Compound & Symmetry & System & Theory & Remark & Result \\
\hline
P4/mmm Ba$_2$Nb$_5$O$_9$ (001)/R-3 ZnSnF$_6$ (01-12) interface & - & - & ML-r2SCAN+rVV10 & this method failed a lab check & separation work 1.6 J/m² \\
Co$_2$LuAl$_5$ & #115 & (112) surface plane & ML-DFT-r2SCAN & - & surface energy σ 1.6 J/m² \\
Co$_3$Fe$_4$Si & #166 & - & ML-DFT-r2SCAN & - & K$_0$ 204 GPa \\
Fm-3m Ir(110) on R3m GeTe(11-20) & - & - & ML-r2SCAN+rVV10 & this method failed a lab check & separation work 3.5 J/m² \\
Al$_2$ZnTe$_4$ & #121 & - & ML-DFT-r2SCAN & - & E$_{form}$ -0.6 eV/atom \\
Nb$_2$Se$_3$O & #193 & - & ML-r2SCAN+rVV10 & - & plasma energy ħω_p 1.7 eV \\
In$_{0.5625}$Al$_{0.4375}$As$_{0.75}$P$_{0.25}$–In$_{0.5}$Al$_{0.0625}$Ga$_{0.4375}$As heterointerface, pseudomorphic on InP(001) & - & - & ML-HSE06 with spin–orbit coupling & this method failed a lab check & VBM of In$_{0.5625}$Al$_{0.4375}$As$_{0.75}$P$_{0.25}$ relative to In$_{0.5}$Al$_{0.0625}$Ga$_{0.4375}$As -0.3 eV \\
Co$_{16}$ZnNb$_3$ & #12 & (201) surface plane & ML-DFT-r2SCAN & - & surface energy σ 2.5 J/m² \\
amorphous Se$_{79}$P$_{12}$Si$_9$ & - & - & ML-r2SCAN+rVV10 & a learned potential made the glass & elastic modulus 13 GPa \\
P42/mnm V8N(110) on R-3c Al2O3(01-12) & - & - & ML-r2SCAN+rVV10 with HSE06 band edges & this method failed a lab check & barrier height Φ$_{Bn}$ 3.4 eV \\
amorphous La$_{0.69}$Si$_{0.21}$Hf$_{0.1}$O$_{0.99}$N$_{0.44}$ & - & - & ML-r2SCAN+rVV10 & a learned potential made the glass & elastic modulus 86 GPa \\
CoYC$_2$ & #38 & - & ML-r2SCAN, quasi-harmonic to first order & - & direction-averaged linear expansion coefficient α$_L$(300 K) computed with the r2SCAN functional 7 ppm/K \\
a-P$_{0.8}$Zr$_{0.2}$O$_{2.4}$/monolayer WSe$_2$ interface & - & - & ML-r2SCAN with hybrid band edges & a learned potential made the glass; this method failed a lab check & CBM of P$_{0.8}$Zr$_{0.2}$O$_{2.4}$ relative to WSe$_2$ 1.6 eV \\
SnPd$_5$Ca & #164 & one calcium and one palladium atom with their lattice sites swapped, charge: 0 & ML-DFT-r2SCAN & - & site-exchange energy for two neighboring atoms 1.6 eV \\
Pd$_5$ScSe & #123 & - & ML-r2SCAN+rVV10 & - & shear modulus 46 GPa \\
Ca4Cd7NiO12 & P2 & - & ML-DFT-r2SCAN & - & K$_0$ 136 GPa \\